These calculated values have been blurred a little, so none is exact

S on O's site next to a vacancy of O in monoclinic HfO2 (P21/c) was studied in approximate HSE06 (remark: a level of S_O–v_O may be missing), where its transition level below conduction band (0/-2) equals 0.95 eV.
Within approximate HSE06, B on Si's site next to B on Si's site in Si2N2O (Cmc21) (remark: the host may rearrange around B_Si–B_Si(+1); the host may rearrange around B_Si–B_Si(0)) is found to have a transition level below conduction band (+1/0) of 5.46 eV.
N substituting for O next to Ga substituting for Al (NO–GaAl) in theta-aluminum oxide was studied in approximate HSE06, where its transition level below conduction band (0/-1) equals 3.85 eV.
Within approximate HSE06, Al on Hf's site next to F on O's site in HfZrO4 (Pc) (an ordered alloy) is found to have a transition level below conduction band (-1/-2) of 0.17 eV.